| Compound | Symmetry | Functional | Electron-phonon resistivity at 300 K [μΩ·cm] |
|---|---|---|---|
| Ti₃Pd₂ | P2₁2₁2, orthorhombic | ML-DFT (r2SCAN) | 103 |
| SrRhGe₃ | I4/mcm, tetragonal | ML-PBEsol with spin–orbit coupling | 39.6 |
| Nb₃As | P4₂/n, tetragonal | ML-DFT (r2SCAN) | 161 |
| IrZn4C3 | P-3 | ML-DFT (r2SCAN) | 28.2 |